Machine-learning estimates, not calculations

Formula  Method  Remark  Work of separation W$_{sep}$ [J m⁻²]
Ru(10$\bar{1}$0)/Cu$_{2}$ZnGeSe$_{4}$(101)  ML-r²SCAN+rVV10  this method failed a lab check: work of separation  3.03
P63/mmc Zr3Al3C5(0001) on P63/mmc WSe2(0001)  ML-r²SCAN+rVV10  this method failed a lab check: work of separation  1.34
Re(10$\bar{1}$0)/Os(10$\bar{1}$1)  ML-r²SCAN+rVV10  -  6.23
Mn$_{2}$Au(001)/CsBr(100)  ML-r²SCAN+rVV10  this method failed a lab check: work of separation  0.37
Ru$_{4}$Si$_{3}$(001)/Cu$_{3}$TaS$_{4}$(100)  ML-r²SCAN+rVV10  this method failed a lab check: work of separation  1.27
Ag(111)/TaS$_{3}$(10$\bar{1}$)  ML-r²SCAN+rVV10  -  0.66
TiB(001)/BiCuS$_{2}$(001)  ML-r²SCAN+rVV10  this method failed a lab check: work of separation  3.28
I41md NbAs(001) on P6/mmm YB2(10-11)  ML-r²SCAN+rVV10  -  3.27
Pd$_{3}$B(001)/Sr$_{2}$Nb$_{2}$O$_{7}$(010)  ML-r²SCAN+rVV10  this method failed a lab check: work of separation  0.89
P42/mnm MoO2(100) on P4/mbm V3B2(201)  ML-r²SCAN+rVV10  -  3.15
interface between V(110) and Ti-terminated Ti$_{5}$Si$_{3}$(0001)  ML-r²SCAN+rVV10  this method has passed no lab check, and failed one on pairs that react  3.89
CoPt(100)/Co$_{2}$AlSi$_{2}$(11$\bar{2}$0)  ML-r²SCAN+rVV10  -  3.96
Mo$_{3}$B$_{2}$(110)/TiRu(100)  ML-r²SCAN+rVV10  -  5.89
interface between Ga(010) and WC-terminated W$_{2}$C(110)  ML-r²SCAN+rVV10  this method has passed no lab check, and failed one on pairs that react  2.96
KAuO$_{2}$(010)/Si(100)  ML-r²SCAN+rVV10  -  0.35
TmAu(110)/Pt$_{2}$Te$_{3}$(0001)  ML-r²SCAN+rVV10  -  1.63
I4/mcm Ta5Si3(211) on Pnma NiGe(001)  ML-r²SCAN+rVV10  -  3.46
TbMg(100)/NbSe$_{3}$(10$\bar{1}$)  ML-r²SCAN+rVV10  -  2.94
Sr$_{2}$GeSe$_{4}$(100)/Sc$_{2}$S$_{3}$(001)  ML-r²SCAN+rVV10  -  0.66
P63/mmc Zr(10-11) on P-6m2 WN(0001)  ML-r²SCAN+rVV10  -  5.56
C2/m Ni3Sn4(100) on Fm-3m SrS(100)  ML-r²SCAN+rVV10  this method failed a lab check: work of separation  1.26
Ti(10$\bar{1}$1)/ZrNi$_{3}$(10$\bar{1}$0)  ML-r²SCAN+rVV10  -  5.04
V$_{2}$C(010)/Au(100)  ML-r²SCAN+rVV10  -  3.17
Ti$_{5}$Al$_{2}$C$_{3}$(0001)/YRh$_{2}$(110)  ML-r²SCAN+rVV10  -  4.39